Task: estimate the ML-HSE06 + spin-orbit coupling result for the In0.3125Ga0.6875As0.375Sb0.625–In0.875Ga0.125As0.875P0.125 heterointerface, coherently strained to (110)-oriented GaAs (remark: this method failed a lab check).
Answer: barrier height for electrons going from In0.3125Ga0.6875As0.375Sb0.625 to In0.875Ga0.125As0.875P0.125 -0.24 eV

Task: estimate the ML-HSE06 + spin-orbit coupling result for the Hg0.5625Cd0.3125Mg0.125S0.375Se0.625–Ge heterointerface, coherently strained to (001)-oriented InP (remark: this method failed a lab check).
Answer: barrier height for electrons going from Hg0.5625Cd0.3125Mg0.125S0.375Se0.625 to Ge 0.53 eV

Task: estimate the ML-HSE06 + spin-orbit coupling result for the In0.5Ga0.5As0.4375Sb0.5625–In0.875Al0.125As0.375P0.625 heterointerface, coherently strained to (001)-oriented GaSb (remark: this method failed a lab check).
Answer: barrier height for electrons going from In0.5Ga0.5As0.4375Sb0.5625 to In0.875Al0.125As0.375P0.625 0.03 eV

Q: What does ML-HSE06 + spin-orbit coupling give for the In0.375Al0.625As0.4375Sb0.5625–GaSb heterointerface, coherently strained to (001)-oriented GaSb (remark: this method failed a lab check)?
A: The barrier height for electrons going from In0.375Al0.625As0.4375Sb0.5625 to GaSb is -0.13 eV.

Task: estimate the ML-HSE06 + spin-orbit coupling result for the GaSb–ZnS heterointerface, coherently strained to (001)-oriented In0.125Al0.875Sb (remark: this method failed a lab check).
Answer: barrier height for electrons going from GaSb to ZnS -0.34 eV

Q: What does ML-HSE06 + spin-orbit coupling give for the GaP–InGaP (93.75% In) heterointerface, coherently strained to (001)-oriented GaP (remark: this method failed a lab check)?
A: The barrier height for electrons going from GaP to In0.9375Ga0.0625P is -0.47 eV.

Task: estimate the ML-HSE06 + spin-orbit coupling result for the GaAsSb (31.25% Sb)–AlAsSb (50% Sb) heterointerface, coherently strained to (001)-oriented In0.9375Al0.0625As (remark: this method failed a lab check).
Answer: barrier height for electrons going from GaAs0.6875Sb0.3125 to AlAs0.5Sb0.5 0.68 eV

Q: What does ML-HSE06 + spin-orbit coupling give for the AlPSb (18.75% Sb)–In0.5Al0.4375Ga0.0625As0.875Sb0.125 heterointerface, coherently strained to (001)-oriented GaP (remark: this method failed a lab check)?
A: The barrier height for electrons going from AlP0.8125Sb0.1875 to In0.5Al0.4375Ga0.0625As0.875Sb0.125 is 0.15 eV.

Task: estimate the ML-HSE06 + spin-orbit coupling result for the ZnTe–InGaSb (6.25% In) heterointerface, coherently strained to (001)-oriented ZnTe (remark: this method failed a lab check).
Answer: barrier height for electrons going from ZnTe to In0.0625Ga0.9375Sb -0.67 eV

Q: What does ML-HSE06 + spin-orbit coupling give for the AlGaAs (56.25% Al)–GeSn (3.125% Sn) heterointerface, coherently strained to (001)-oriented GaAs (remark: this method failed a lab check)?
A: The barrier height for electrons going from Al0.5625Ga0.4375As to Ge0.96875Sn0.03125 is -0.30 eV.

Q: What does ML-HSE06 + spin-orbit coupling give for the In0.0625Al0.75Ga0.1875N–GaN heterointerface, coherently strained to (10−10)-oriented ZnO (remark: this method failed a lab check)?
A: The barrier height for electrons going from In0.0625Al0.75Ga0.1875N to GaN is -0.56 eV.

Task: estimate the ML-HSE06 + spin-orbit coupling result for the Al0.5Ga0.5As0.125Sb0.875–CdS heterointerface, coherently strained to (110)-oriented AlAs (remark: this method failed a lab check).
Answer: barrier height for electrons going from Al0.5Ga0.5As0.125Sb0.875 to CdS -0.47 eV